Machine-learning estimates, not calculations

crystal	theory	remark	ideal work of separation [J m⁻²]
kagome CoSn(0001)/orthorhombic BaPd(010) stack	surrogate r²SCAN+rVV10	-	1.71
α-MoB(001)/orthorhombic HfSi2(010) stack	surrogate r²SCAN+rVV10	-	3.98
cubic Cs2PtCl6(111)/orthorhombic CsO(010) stack	surrogate r²SCAN+rVV10	-	0.5
orthorhombic SrSn(010)/rhombohedral Ga2O3(10-11) stack	surrogate r²SCAN+rVV10	this method failed a lab check: work of separation	1.45
cubic LaMg2(111)/hexagonal ZrNi3(10-11) stack	surrogate r²SCAN+rVV10	-	3.61
I4/mcm Nb5Si3(100) on Fm-3m Pt(100)	surrogate r²SCAN+rVV10	-	5.67
Fm-3m Pt(111) on Pm-3m FeNi3(100)	surrogate r²SCAN+rVV10	-	5.38
Pt3Sn(111) on Mo-ended MoB2(0001) (rhombohedral MoB2 structure)	surrogate r²SCAN+rVV10	this method has passed no lab check, and failed one on pairs that react	4.15
Pm-3m HoTl(100) on Fm-3m Pt(100)	surrogate r²SCAN+rVV10	-	5.33
fcc Ag(100)/trigonal GeO2(01-11) stack	surrogate r²SCAN+rVV10	this method failed a lab check: work of separation	1.76
rhombohedral RbLaS2(10-14)/cubic BaF2(110) stack	surrogate r²SCAN+rVV10	-	0.71
In(101)/ζ-Fe2N-type V2C(111) interface	surrogate r²SCAN+rVV10	this method has passed no lab check, and failed one on pairs that react	2.46
cubic SrO(100)/tetragonal ZrO2(001) stack	surrogate r²SCAN+rVV10	-	0.95
tetragonal Mo3B2(110)/orthorhombic CaAg(111) stack	surrogate r²SCAN+rVV10	-	2.74
zinc-blende ZnTe(110)/α-SrTa2O6(001) stack	surrogate r²SCAN+rVV10	-	0.45
cubic AlAs(110)/tetragonal ZnSnP2(101) stack	surrogate r²SCAN+rVV10	-	1.06
trigonal Ta2C(10-10)/fcc Cu(100) stack	surrogate r²SCAN+rVV10	-	4.3
cubic La(100)/tetragonal TiAl3(112) stack	surrogate r²SCAN+rVV10	-	2.15
hexagonal Nb3Se4(11-20)/orthorhombic PtSi(011) stack	surrogate r²SCAN+rVV10	-	0.92
hexagonal Ta4AlC3(0001)/fcc Ag(111) stack	surrogate r²SCAN+rVV10	-	3.18
P-6m2 WC(10-10) on I4/mmm Hf3Te2(001)	surrogate r²SCAN+rVV10	-	0.58
tetragonal Mo5Si3(100)/TiSi2(010) [Cmcm] stack	surrogate r²SCAN+rVV10	-	4.91
cubic Fe3O4(110)/fcc Ag(100) stack	surrogate r²SCAN+rVV10	-	1.02
Ca(001)/rock salt-type NaCl(110) interface	surrogate r²SCAN+rVV10	this method failed a lab check: a work of adhesion's change between two substrates	0.51